Machine-learning estimates, not calculations

| Formula | Space group | Case | Functional | Migration barrier [eV] |
|---|---|---|---|---|
| bixbyite indium oxide | Ia-3 | interstitial P diffusion, 1- charge state | estimated DFT (r2SCAN) | 1.63 |
| tetragonal zirconia | P42/nmc | vacancy-mediated Re diffusion on the Zr sublattice, 3- charge state | ML-predicted DFT (r2SCAN) | 3.33 |
| Al2O3 | R-3c | Cr migration by the interstitial mechanism, corundum, charge 0 | ML-estimated hybrid DFT (HSE06) | 3.15 |
| 3C-silicon carbide | F-43m | vacancy-mediated Bi diffusion on the C sublattice, 2+ charge state | ML-estimated hybrid DFT (HSE06) | 6.93 |
| tetragonal tin monoxide | P4/nmm | interstitial Sr diffusion, 2+ charge state | surrogate hybrid DFT (HSE06) | 0.78 |
| HfSiO4 | I41/amd | vanadium migration by the interstitial mechanism, zircon-type, charge +5 | ML-predicted hybrid DFT (HSE06) | 1.08 |
| β-silicon nitride | P63/m | interstitial Lu diffusion, 3+ charge state | ML-predicted DFT (r2SCAN) | 0.56 |
| WSe2 | P63/mmc | Zr migration by the interstitial mechanism, bulk 2H, charge +2 | ML-DFT (r2SCAN) | 1.72 |
| WS2 | P63/mmc | Ta migration by the interstitial mechanism, bulk 2H, charge +2 | ML-predicted hybrid DFT (HSE06) | 1.61 |
| Y3Al5O12 | Ia-3d | B migration by the interstitial mechanism, garnet, charge +1 | ML-estimated DFT (r2SCAN) | 1.27 |
| rutile titanium dioxide | P42/mnm | interstitial Cr diffusion, 6+ charge state | ML-predicted hybrid DFT (HSE06) | 0.89 |
| rock-salt titanium nitride | Fm-3m | vacancy-mediated Ru diffusion on the N sublattice | surrogate DFT (r2SCAN) | 4.37 |
| LiTaO3 | R3c | Sb migration by the interstitial mechanism, rhombohedral, charge +5 | ML-estimated DFT (r2SCAN) | 3.36 |
| zinc-blende cadmium telluride | F-43m | vacancy-mediated Hf diffusion on the Cd sublattice, neutral charge state | estimated DFT (r2SCAN) | 1.38 |
| β-gallium oxide | C2/m | vacancy-mediated Sb diffusion on the Ga sublattice, 1- charge state | estimated DFT (r2SCAN) | 3.07 |
| diamond-cubic silicon | Fd-3m | interstitial Ru diffusion, 2+ charge state | estimated hybrid DFT (HSE06) | 1.34 |